Approximate values: calculated results with some random noise added.

As for P-3m1 BaMg2As2(0001) on I-42d MgSiAs2(100), the valence band offset (BaMg₂As₂ relative to MgSiAs₂) with approximate r2SCAN+rVV10 with HSE06 band edges comes out at about -0.55 eV.
Approximate DFT-HSE06 predicts the interfacial segregation energy relative to bulk InP for B replacing Ga or In at the interface of In₀.₅Ga₀.₅As grown on InP(001) (1.43×10¹⁴ per cm²) to be -0.1 eV.
As for the Cl_O–Nb_Zr center in baddeleyite (ZrO₂), the double acceptor level (-/2-) below Ec with approximate DFT-HSE06 comes out at -0.26 eV.
As for Ge on La's site next to Ge on La's site in hexagonal La2O3 (P-3m1), the binding energy of the complex for neutral defects (positive means attraction) with approximate DFT-HSE06 comes out at about 1.70 eV.
Next is P for Si in plane 1 (site 4, with 3 Ni and 3 Si as neighbours) at a contact of amorphous Ni0.50Si0.50 on Si, sample 2, where approximate r2SCAN (VASP, relaxed) puts the electron Schottky barrier shift ΔφBn at -0.17 eV.
For the Ba₄Sb₂O (001) [I4/mmm]/WS₂ (0001) [P6₃/mmc] heterointerface, approximate r2SCAN+rVV10 with HSE06 band edges gives the conduction band offset (Ba₄Sb₂O relative to WS₂) as -0.03 eV.
In the approximate HSE06 (VASP, unrelaxed) description of wide sample 6 of the Si/amorphous Ti₀.₅₀Si₀.₅₀ interface with P in place of Si at site 5 of layer 1 (surrounded by 1 Ti and 4 Si), the impurity segregation energy from the bulk is -0.49 eV.
The approximate DFT-HSE06 value of the migration energy (Em) parallel to [0 0 1] for Feᵢ migration in O4 Si1 Zr1 (No. 141, zircon-type, neutral charge state, unpaired electrons: 2) is about 0.30 eV.
